# Properties predicted by machine learning for real and hypothetical materials

We ran ML-r²SCAN+rVV10 on AsBiSr2Zn (space group P21/m) and found that its largest gap in the vibrational density of states (VDOS) is 47 cm-1.
When Ag3Cu3P2S8 (space group P1) is calculated with ML-r2SCAN, the largest gap in the vibrational density of states (VDOS) is 75 cm-1.
We ran ML-r2SCAN on LaN4Sc3 (space group I4/mmm) and found that its largest gap in the vibrational density of states (VDOS) is 4 cm-1.
We ran ML-r2SCAN on Be31O32Pd (space group P1) and found that its largest gap in the vibrational density of states (VDOS) is 0 cm-1.
When AlP2Rb3 (space group Ibam) is calculated with ML-r²SCAN+rVV10, the largest gap in the vibrational density of states (VDOS) is 31 cm-1.
When BaGeN2 (space group Cmce) is calculated with ML-r2SCAN, the largest gap in the vibrational density of states (VDOS) is 94 cm-1.
When Cd3Te2S (space group Cc) is calculated with ML-r²SCAN+rVV10, the largest gap in the vibrational density of states (VDOS) is 67 cm-1.
We ran ML-r2SCAN on AgC8Nb6S8Ti6 (space group R-3m) and found that its largest gap in the vibrational density of states (VDOS) is 66 cm-1.
When AsTa2 (space group Pnma) is calculated with ML-r2SCAN, the largest gap in the vibrational density of states (VDOS) is 11 cm-1.
We ran ML-r2SCAN on Al2InO6Sc (space group P-3m1) and found that its largest gap in the vibrational density of states (VDOS) is 4 cm-1.
When AgRbS4Sc2 (space group Cmcm) is calculated with ML-r2SCAN, the largest gap in the vibrational density of states (VDOS) is 1 cm-1.
When ScNbNi2Sn2 (space group R3m) is calculated with ML-r2SCAN, the largest gap in the vibrational density of states (VDOS) is 5 cm-1.
We ran ML-r2SCAN on CrO11RuSb4 (space group P61) and found that its largest gap in the vibrational density of states (VDOS) is 46 cm-1.
When Pt3Ta (space group Pm-3m) is calculated with ML-r2SCAN, the largest gap in the vibrational density of states (VDOS) is 5 cm-1.
We ran ML-r2SCAN on GaMgRh2 (space group Fm-3m) and found that its largest gap in the vibrational density of states (VDOS) is 32 cm-1.
We ran ML-r2SCAN on BaCo2S4 (space group Fd-3m) and found that its largest gap in the vibrational density of states (VDOS) is 17 cm-1.
We ran ML-r2SCAN on Ag18Ir3O31Pd3S3 (space group P4mm) and found that its largest gap in the vibrational density of states (VDOS) is 188 cm-1.
We ran ML-r²SCAN+rVV10 on In2STe3Zn (space group P1) and found that its largest gap in the vibrational density of states (VDOS) is 62 cm-1.
When NaAgHf2F11 (space group P-1) is calculated with ML-r2SCAN, the largest gap in the vibrational density of states (VDOS) is 31 cm-1.
When Rb2LiNbS4 (space group P-1) is calculated with ML-r²SCAN+rVV10, the largest gap in the vibrational density of states (VDOS) is 116 cm-1.
When sodium trifluoroberyllate (space group R-3) is calculated with ML-r2SCAN, the largest gap in the vibrational density of states (VDOS) is 115 cm-1.
When Cl2F2Rb2Zn (space group I4/mmm) is calculated with ML-r²SCAN+rVV10, the largest gap in the vibrational density of states (VDOS) is 2 cm-1.
We ran ML-r2SCAN on AuSnZr (space group P63mc) and found that its largest gap in the vibrational density of states (VDOS) is 14 cm-1.
When platinum(IV) sulfate (space group Cmc21) is calculated with ML-r²SCAN+rVV10, the largest gap in the vibrational density of states (VDOS) is 177 cm-1.